ML-HSE06 + SOC gives a Cd₀.₃₇₅Mg₀.₆₂₅S₀.₀₆₂₅Te₀.₉₃₇₅/CdₓMg₁₋ₓTe (x = 0.6875) heterostructure (substrate: CdSe(110)) (remark: this method failed a lab check) a VBO (Cd₀.₃₇₅Mg₀.₆₂₅S₀.₀₆₂₅Te₀.₉₃₇₅ relative to Cd₀.₆₈₇₅Mg₀.₃₁₂₅Te) of -0.3 eV. ML-HSE06 + SOC gives an AlP/Si₁₋ₓGeₓ (x = 0.5625) heterostructure (substrate: GaAs(001)) (remark: this method failed a lab check) a VBO (AlP relative to Si₀.₄₃₇₅Ge₀.₅₆₂₅) of -1.2 eV. ML-HSE06 + SOC predicts that an InₓGa₁₋ₓAs (x = 0.25)/Al₀.₁₈₇₅Ga₀.₈₁₂₅As₀.₁₈₇₅P₀.₈₁₂₅ heterostructure (substrate: GaP(110)) (remark: this method failed a lab check) has a VBO (In₀.₂₅Ga₀.₇₅As relative to Al₀.₁₈₇₅Ga₀.₈₁₂₅As₀.₁₈₇₅P₀.₈₁₂₅) of 0.9 eV. ML-HSE06 + SOC gives a Ge/Al₀.₄₃₇₅Ga₀.₅₆₂₅As₀.₈₁₂₅P₀.₁₈₇₅ heterostructure (substrate: GaAs(110)) (remark: this method failed a lab check) a VBO (Ge relative to Al₀.₄₃₇₅Ga₀.₅₆₂₅As₀.₈₁₂₅P₀.₁₈₇₅) of 1.0 eV. ML-HSE06 + SOC predicts that a ZnS₁₋ₓTeₓ (x = 0.875)/In₀.₀₆₂₅Al₀.₂₅Ga₀.₆₈₇₅As₀.₄₃₇₅Sb₀.₅₆₂₅ heterostructure (substrate: InP(001)) (remark: this method failed a lab check) has a VBO (ZnS₀.₁₂₅Te₀.₈₇₅ relative to In₀.₀₆₂₅Al₀.₂₅Ga₀.₆₈₇₅As₀.₄₃₇₅Sb₀.₅₆₂₅) of -0.4 eV. ML-HSE06 + SOC gives an Al₀.₄₃₇₅Ga₀.₅₆₂₅P₀.₆₈₇₅Sb₀.₃₁₂₅/InAs₁₋ₓSbₓ (x = 0.1875) heterostructure (substrate: In₀.₂₃₂₅Ga₀.₇₆₇₅As(001)) (remark: this method failed a lab check) a VBO (Al₀.₄₃₇₅Ga₀.₅₆₂₅P₀.₆₈₇₅Sb₀.₃₁₂₅ relative to InAs₀.₈₁₂₅Sb₀.₁₈₇₅) of -0.5 eV. ML-HSE06 + SOC gives a Ge₁₋ₓSnₓ (x = 0.125)/InₓAl₁₋ₓAs (x = 0.9375) heterostructure (substrate: In₀.₁₂₅Al₀.₈₇₅Sb(001)) (remark: this method failed a lab check) a VBO (Ge₀.₈₇₅Sn₀.₁₂₅ relative to In₀.₉₃₇₅Al₀.₀₆₂₅As) of 0.7 eV. ML-HSE06 + SOC gives an InₓAl₁₋ₓN (x = 0.25)/AlN heterostructure (substrate: AlN(0001)) (remark: this method failed a lab check) a VBO (In₀.₂₅Al₀.₇₅N relative to AlN) of 0.7 eV. ML-HSE06 + SOC gives an In₀.₅Al₀.₁₂₅Ga₀.₃₇₅As₀.₆₈₇₅P₀.₃₁₂₅/InₓAl₁₋ₓAs (x = 0.8125) heterostructure (substrate: InP(001)) (remark: this method failed a lab check) a VBO (In₀.₅Al₀.₁₂₅Ga₀.₃₇₅As₀.₆₈₇₅P₀.₃₁₂₅ relative to In₀.₈₁₂₅Al₀.₁₈₇₅As) of -0.1 eV. ML-HSE06 + SOC predicts that an InₓGa₁₋ₓAs (x = 0.5)/In₀.₄₃₇₅Ga₀.₅₆₂₅As₀.₇₅P₀.₂₅ heterostructure (substrate: InP(001)) (remark: this method failed a lab check) has a VBO (In₀.₅Ga₀.₅As relative to In₀.₄₃₇₅Ga₀.₅₆₂₅As₀.₇₅P₀.₂₅) of 0.0 eV. ML-HSE06 + SOC gives Al0.8125Ga0.1875As0.625Sb0.375/Zn0.0625Cd0.25Mg0.6875Se on ZnTe(001) (remark: this method failed a lab check) a VBO (Al₀.₈₁₂₅Ga₀.₁₈₇₅As₀.₆₂₅Sb₀.₃₇₅ relative to Zn₀.₀₆₂₅Cd₀.₂₅Mg₀.₆₈₇₅Se) of 1.6 eV. ML-HSE06 + SOC predicts that an InₓAl₁₋ₓN (x = 0.125)/AlₓGa₁₋ₓN (x = 0.125) heterostructure (substrate: AlN(101̄0)) (remark: this method failed a lab check) has a VBO (In₀.₁₂₅Al₀.₈₇₅N relative to Al₀.₁₂₅Ga₀.₈₇₅N) of -0.5 eV. ML-HSE06 + SOC gives a GaSb/HgₓCd₁₋ₓS (x = 0.625) heterostructure (substrate: GaSb(110)) (remark: this method failed a lab check) a VBO (GaSb relative to Hg₀.₆₂₅Cd₀.₃₇₅S) of 1.2 eV. ML-HSE06 + SOC gives a GaSb/Hg₀.₆₂₅Cd₀.₃₇₅S₀.₈₇₅Te₀.₁₂₅ heterostructure (substrate: GaSb(001)) (remark: this method failed a lab check) a VBO (GaSb relative to Hg₀.₆₂₅Cd₀.₃₇₅S₀.₈₇₅Te₀.₁₂₅) of 1.0 eV. ML-HSE06 + SOC predicts that a Si₀.₃₁₂₅Ge₀.₆₂₅Sn₀.₀₆₂₅/InₓAl₁₋ₓAs (x = 0.25) heterostructure (substrate: Ge(001)) (remark: this method failed a lab check) has a VBO (Si₀.₃₁₂₅Ge₀.₆₂₅Sn₀.₀₆₂₅ relative to In₀.₂₅Al₀.₇₅As) of 0.8 eV. ML-HSE06 + SOC predicts that a ZnO/In₀.₁₂₅Al₀.₁₂₅Ga₀.₇₅N heterostructure (substrate: ZnO(0001)) (remark: this method failed a lab check) has a VBO (ZnO relative to In₀.₁₂₅Al₀.₁₂₅Ga₀.₇₅N) of 0.0 eV.